Machine-learning estimates for materials that may not exist

| Compound | Symmetry | Case | Functional | Remark | Transition level above valence band (+1/0) [eV] |
|---|---|---|---|---|---|
| dirubidium tungstate (Rb2WO4) | C2/m, no. 12 | Cl_{O} center | ML-HSE06 | further charges may be stable | 3.88 |
| AlGaP2 | R3m, no. 160 | P_{Ga} center | ML-r2SCAN with HSE06 band edges | further charges may be stable | 1.35 |
| silver yttrium double molybdate (YAgMo2O8) | I-4m2, no. 119 | Zr_{Y} center | ML-HSE06 | further charges may be stable | 2.86 |
| distrontium silicide (Sr2Si) | Pnma, no. 62 | Sb_{Si} center | ML-HSE06 | further charges may be stable | 0.80 |
| rocksaline MgMoN2 | - | Mo_{i} center | ML-r2SCAN with HSE06 band edges | further charges may be stable | 0.91 |
| lithium aluminum hexafluoride (Li3AlF6) | Pna2_1, no. 33 | P_{F} center | ML-r2SCAN with HSE06 band edges | further charges may be stable | 4.15 |
| As2Ca2Zn | Cmc2_1, no. 36 | Zn_{i} center | ML-r2SCAN+rVV10 with HSE06 band edges | further charges may be stable | 0.87 |
| RaSe3Sr2 | P-3m1, no. 164 | Sr_{i} center | ML-DD-RSH-CAM | further charges may be stable | 3.51 |
| BeP2Si | Pmc2_1, no. 26 | Si_{i} center | ML-HSE06 | further charges may be stable | 1.23 |
| BeSb2Sr2 | Fddd, no. 70 | W_{Sb} center | ML-HSE06 | further charges may be stable | 0.18 |
| strontium gallate (SrGa2O4) | P2_1/c, no. 14 | Si_{Ga} center | ML-HSE06 | further charges may be stable | 4.86 |
| Ba2Ga2MgP4 | C2/m, no. 12 | Se_{P} center | ML-r2SCAN with HSE06 band edges | further charges may be stable | 0.92 |
| dicalcium stannate (Ca2SnO4) | Pbam, no. 55 | Sb_{Sn} center | ML-r2SCAN with HSE06 band edges | further charges may be stable | 3.86 |
| chalcopyrite silver gallium ditelluride | - | Si_{Ga} center | ML-r2SCAN with HSE06 band edges | further charges may be stable | 1.18 |
| Ag2AsO6V | P-1, no. 2 | Cr_{V} center | ML-DD-RSH-CAM | further charges may be stable | 0.32 |
| B2P4Sr3 | Pnnm, no. 58 | B_{Sr} center | ML-DD-RSH-CAM | further charges may be stable | 1.20 |
| Mg2O8Ti3 | C2/m, no. 12 | Nb_{Ti} center | ML-DD-RSH-CAM | further charges may be stable | 4.44 |
| cadmium monosulfide (CdS) | P3_221, no. 154 | P_{S} center | ML-r2SCAN+rVV10 with HSE06 band edges | further charges may be stable | 0.67 |
| MgCd4S5 | I-4 | Pt on Mg's site | ML-HSE06 | further charges may be stable | 0.79 |
| MgSe2O5 | Pbcn | interstitial H | ML-HSE06 | further charges may be stable | 2.53 |
| BiIrSe | P213 | F on Se's site | ML-r2SCAN with HSE06 band edges | further charges may be stable | 1.06 |
| AlAuTe2 | Ibam, no. 72 | Si_{Al} center | ML-HSE06 | further charges may be stable | 1.30 |
| orthorhombic NbCu3Se2S2 | Cmm2 | Ho substitutional on Cu | ML-HSE06 | further charges may be stable; 4f levels left out | 1.67 |
| InLiS2 | R-3m, no. 166 | In_{i} center | ML-r2SCAN+rVV10 with HSE06 band edges | further charges may be stable | 2.54 |
| Bi2S5Te | Cmcm, no. 63 | Bi_{i} center | ML-r2SCAN+rVV10 with HSE06 band edges | further charges may be stable | 0.98 |
| BiIn3Se4 | Cc | interstitial H | ML-DD-RSH-CAM | further charges may be stable | 1.00 |
| Al2BiSiTe | P-31m, no. 162 | Cr_{Bi} center | ML-HSE06 | further charges may be stable | 0.01 |
| BeN2Ti | Pna2_1, no. 33 | v_{Be} center | ML-DD-RSH-CAM | further charges may be stable | 1.16 |
| Be15O16V | P1, no. 1 | O_{V} center | ML-HSE06 | further charges may be stable | 0.86 |
| Bi2O6Te | P2_1/c, no. 14 | Br_{Te} center | ML-DD-RSH-CAM | further charges may be stable | 2.63 |
| Al2AsP | R3m, no. 160 | v_{As} center | ML-HSE06 | further charges may be stable | 1.34 |